# Values estimated by a neural network for possibly hypothetical materials (not first-principles results)

With ML-r²SCAN+rVV10, we obtain for Cmc21 Ge2ON2(110) with a Pm-3m TbZn(100) overlayer a dipole potential step across the interface of -1.12 eV. Calculations on Immm RbO(013) with a Fm-3m NaCl(110) overlayer, fit 3 with ML-r²SCAN+rVV10 yield a dipole potential step across the interface of 0.90 eV.